Surrogate-model predictions for possibly hypothetical materials (not calculations):

Calculations on As$_2$CuO$_7$Zn in P2$_1$/c, No. 14 with ML-r2SCAN+rVV10, averaged at 300 K yield a mean hole mass of 11.4 mₑ. Calculations on a Ti$_3$Pt$_5$/silicon (001) stack, with Ca segregated at the interface with ML-DFT (r2SCAN) yield an interface energy of 0.24 J/m². Calculations on CuBe2(PO4)2 in P-1 with ML-DFT (r2SCAN) (remark: without LO-TO splitting) yield a highest zone-center phonon frequency of 1178 cm-1. With ML-DFT (r2SCAN), we obtain for the (100) surface of Ca2Eu2In2N in I41/amd an adsorption energy of Cl by r2SCAN of -2.98 eV. With an ML model of a dielectric-dependent hybrid + spin-orbit coupling, we obtain for the interface of sodium antimonate with lanthanum scandate (substrate: NaSbO$_3$(001)) (remark: this method failed a lab check) an electron barrier from the first layer into the second of 3.27 eV. With ML-r2SCAN, quasi-harmonic to first order, we obtain for NaO$_2$Sc in R-3m, No. 166 a mean linear thermal expansion at 300 K by r2SCAN of 13.7 10⁻⁶/K. Calculations on BiCs$_4$K$_2$P in P-6m2, No. 187 with ML-r2SCAN+rVV10 (remark: without LO-TO splitting) yield a highest zone-center phonon frequency of 160 cm-1. With ML-hybrid DFT (HSE06), we obtain for Cd$_3$H$_2$I$_4$ in C2/c, No. 15 a formation energy of -0.44 eV/atom. Calculations on the interface of Ca$_{0.5}$Pb$_{0.5}$Zr$_{0.5}$Hf$_{0.5}$O$_3$ with Ba$_{0.5}$Sr$_{0.5}$TiO$_3$ (substrate: Ca$_{0.5}$Pb$_{0.5}$Zr$_{0.5}$Hf$_{0.5}$O$_3$(001)) with an ML model of a dielectric-dependent hybrid + spin-orbit coupling (remark: this method failed a lab check) yield an electron barrier from the first layer into the second of -1.96 eV. With ML-DFT (r2SCAN), we obtain for TaRu on H-terminated diamond(111) an interface energy of 1.02 J/m². Calculations on Ga$_2$InS$_6$Sc(01-12) surface in P3$_1$, No. 144 with ML-DFT (r2SCAN) yield an ionization energy of 6.46 eV. With ML-r2SCAN+U, we obtain for InO$_3$V in C2/c, No. 15 (remark: without LO-TO splitting) a highest zone-center phonon frequency of 719 cm-1.